| compound | space group | method | result |
|---|---|---|---|
| lanthanum orthoniobate | C2/c, no. 15 | ML-r2SCAN meta-GGA | r2SCAN-calculated ε_inf 4.45 |
| Be7C2N2 | Pmma, no. 51 | ML-r2SCAN meta-GGA | r2SCAN-calculated ε_inf 5.84 |
| LaBi3O4Br4 | Amm2 | ML-r2SCAN meta-GGA | high-frequency relative permittivity 5.58 |
| AuV2O6 | Ibam, no. 72 | ML-HSE06 hybrid DFT | high-frequency relative permittivity 4.89 |
| ordered HfSn0.5Ge0.5O4 | P-1, no. 2 | ML-HSE06, on the structure from r2SCAN+U | high-frequency relative permittivity 4.06 |
| lead fluoride sulfate | P-1, no. 2 | ML-HSE06 hybrid DFT | high-frequency relative permittivity 3.32 |
| Cu3In3Ga2P2S6 | I-42m, no. 121 | ML-r2SCAN meta-GGA | r2SCAN-calculated ε_inf 8.7 |
| Ba4AgInSe6 | P-1 | ML-r2SCAN and r2SCAN+rVV10 | high-frequency relative permittivity 5.82 |
| Na2Ca4HfBiO9 | P2, no. 3 | ML-HSE06, on the structure from r2SCAN+rVV10 | electronic contribution to the relative permittivity at the HSE06 level 3.77 |
| barium dicarbide | P42/mnm, no. 136 | ML-HSE06 hybrid DFT | high-frequency relative permittivity 3.33 |
| Fe2ZrO5 | Cmcm, no. 63 | ML-r2SCAN meta-GGA | high-frequency relative permittivity 5.23 |
| KHgSbSe3 | C2/c | ML-r2SCAN and r2SCAN+rVV10 | high-frequency relative permittivity 7.21 |
| MnLiO4 | P21/c, no. 14 | ML-r2SCAN+U and HSE06 | high-frequency relative permittivity 3.59 |
| ordered NdHf0.5Zr1.5ScO7 | P-1, no. 2 | ML-HSE06 hybrid DFT | high-frequency relative permittivity 4.23 |
| Cs4SnO4 | Fddd, no. 70 | ML-r2SCAN meta-GGA | high-frequency relative permittivity 3.15 |
| KThReN4 | P21/m, no. 11 | ML-r2SCAN meta-GGA | high-frequency relative permittivity 4.75 |
| K8Pd6Se13 | R-3m, no. 166 | ML-r2SCAN meta-GGA | r2SCAN-calculated ε_inf 7.41 |
| FeCu2Hg3O6 | P-3m1, no. 164 | ML-r2SCAN+U and HSE06 | high-frequency relative permittivity 6.24 |
| Sr2Bi2HfTa2O12 | Pc, no. 7 | ML-HSE06 hybrid DFT | high-frequency relative permittivity 4.64 |
| GdErZn2Sb2O2 | Fmm2, no. 42 | ML-HSEsol | high-frequency relative permittivity 10.2 |
| Th2TeSe3O12 | Cm, no. 8 | ML-r2SCAN meta-GGA | r2SCAN-calculated ε_inf 3.57 |
| SrS2 | I4/mcm | ML-r2SCAN and r2SCAN+rVV10 | high-frequency relative permittivity 5.03 |
| ordered Sr0.5Ca0.5N | C2/m, no. 12 | ML-r2SCAN and HSE06 | high-frequency relative permittivity 5.32 |
| Rb2NdHf2Mg2F17 | Pnma, no. 62 | ML-HSE06 hybrid DFT | high-frequency relative permittivity 2.13 |